However they are worded, all statements below give machine-learned estimates of the named method's results, not calculations or measurements. Some random noise has been added.

Property: pairwise binding energy; system: a defect pair in SiGe, ordered as zinc blende (the real alloy is random) with an extra H atom between lattice sites next to Sc at a site normally held by Ge (remark: all defects neutral); surrogate HSE06 value: 2.7 eV.
For Ru(0001) deposited over a sheet density of 2.2e14 P atoms per cm² on CaF2(111) (fluorite structure) (remark: this method failed a lab check: a work of adhesion's change between two substrates), the surrogate r2SCAN+rVV10 work of separation (relaxed separated slabs minus the joined interface, per unit area, with the impurity on its preferred side) is 0.39 J/m².
The predicted work of separation (relaxed, with the impurity staying on whichever surface gives the lower energy) for Co(0001) on B-type pentoxide-type Ta2O5(100) with C at 13.7 atoms per nm² between them (remark: this method failed a lab check: a work of adhesion's change between two substrates), using surrogate r2SCAN+rVV10, is about 0.8 J/m2.
With surrogate r2SCAN+rVV10, the relaxed work of separation (impurity left on the energetically preferred surface) for the Rh(111)/olivine-type BeAl2O4(100) boundary decorated with H at a dose of 1.0e15 cm^-2 (remark: this method failed a lab check: a work of adhesion's change between two substrates) is 1.3 J/m².
The defect-pair binding energy (all species neutral, positive for attraction) for Ba substituting for Al and the H_i defect in adjacent positions in the AlN (P63mc) lattice, according to surrogate HSE06, is about 4.7 eV.
